Predictions of a model fitted to DFT for materials that may not exist (not simulated directly)

crystal & space group & system & functional & VBM depth below vacuum [eV] \\
\hline
Ba3ZnTa2O9 & P-3m1 & (01-11) surface & ML-DFT (r2SCAN) & 5.1 \\
TlAcSe2(0001) surface & R-3m & - & ML-DFT (r2SCAN) & 4.7 \\
Tl4ZnSi2S7(010) surface & Cc & - & ML-DFT (r2SCAN) & 5.4 \\
KBiO2 & Pbcm & (100) surface & ML-r²SCAN+rVV10 & 4.9 \\